Surrogate-model predictions

Task: estimate the estimated HSE06 hybrid DFT result for Ca on In's site next to Ge on In's site in bixbyite In2O3 (space group Ia-3).
Answer: binding energy for Ca$_{\mathrm{In}}^{0}$ + Ge$_{\mathrm{In}}^{+}$ -> (Ca$_{\mathrm{In}}$–Ge$_{\mathrm{In}}$)$^{+}$ (positive means attraction) 0.4 eV

Q: What does surrogate HSE06 hybrid DFT give for a pair made of Re at the Ga position and F at the P position in gallium phosphide (GaP)?
A: The binding energy for F$_{\mathrm{P}}^{0}$ + Re$_{\mathrm{Ga}}^{0}$ -> (F$_{\mathrm{P}}$–Re$_{\mathrm{Ga}}$)$^{0}$ (positive means attraction) is 1.01 eV.

Q: What does ML-HSE06 hybrid DFT give for a pair made of Ta at the Y position and N at the O position in cubic yttrium oxide?
A: The binding energy for N$_{\mathrm{O}}^{-}$ + Ta$_{\mathrm{Y}}^{2+}$ -> (N$_{\mathrm{O}}$–Ta$_{\mathrm{Y}}$)$^{+}$ (positive means attraction) is 1.43 eV.

Q: What does ML-predicted HSE06 hybrid DFT give for As on N's site next to interstitial F in wurtzite GaN (space group P63mc)?
A: The binding energy for As$_{\mathrm{N}}^{+}$ + F$_{\mathrm{i}}^{+}$ + h⁺ -> (As$_{\mathrm{N}}$–F$_{\mathrm{i}}$)$^{3+}$ (positive means attraction) is 1.68 eV.

Q: What does surrogate HSE06 hybrid DFT give for Bi on Si's site next to F on C's site in 4H-SiC (space group P63mc)?
A: The binding energy for neutral pair from neutral constituents (positive means attraction) is 3.12 eV.

Q: What does estimated HSE06 hybrid DFT give for In on Si's site next to K on Si's site in β-Si3N4 (space group P63/m)?
A: The binding energy for Fermi energy at the conduction band edge (positive means attraction) is -1.42 eV.

Task: estimate the estimated HSE06 hybrid DFT result for a pair made of Zn at the Sn position and S at the O position in rutile tin dioxide (space group P4$_2$/mnm).
Answer: binding energy for S$_{\mathrm{O}}^{4+}$ + Zn$_{\mathrm{Sn}}^{+}$ -> (S$_{\mathrm{O}}$–Zn$_{\mathrm{Sn}}$)$^{5+}$ (positive means attraction) 4.75 eV

Q: What does ML-HSE06 hybrid DFT give for a pair made of Li at the B position and As at the N position in h-boron nitride (space group P6$_3$/mmc)?
A: The binding energy for As$_{\mathrm{N}}^{2+}$ + Li$_{\mathrm{B}}^{+}$ -> (As$_{\mathrm{N}}$–Li$_{\mathrm{B}}$)$^{3+}$ (positive means attraction) is 6.13 eV.